A fitted model's guesses (not simulated directly).

V3Zn2GeGa3 (C2) was studied in ML-r2SCAN, where its abs. cross section per particle volume (small sphere in water, 400–700 nm) equals 10.7 μm²/μm³. Zr3Ni2Ru (P4/mmm) was studied in ML-r2SCAN, where its abs. cross section per particle volume (small sphere in water, 400–700 nm) equals 13.9 μm²/μm³. Within ML-r2SCAN, Fe4O3F (Pm-3m) is found to have an abs. cross section per particle volume (small sphere in water, 400–700 nm) of 19.1 μm²/μm³. PdAuGa (F-43m) was studied in ML-r2SCAN, where its abs. cross section per particle volume (small sphere in water, 400–700 nm) equals 31.7 μm²/μm³. Nb2WScMg3 (Cm) was studied in ML-r2SCAN, where its abs. cross section per particle volume (small sphere in water, 400–700 nm) equals 13.5 μm²/μm³. Within ML-r2SCAN, ThCaSi3 (I4mm) is found to have an abs. cross section per particle volume (small sphere in water, 400–700 nm) of 15.1 μm²/μm³. Within ML-r2SCAN, W6OsPt (Pm-3) is found to have an abs. cross section per particle volume (small sphere in water, 400–700 nm) of 9.2 μm²/μm³. Ag2Pd4Y (C2/m) was studied in ML-r2SCAN, where its abs. cross section per particle volume (small sphere in water, 400–700 nm) equals 18.3 μm²/μm³.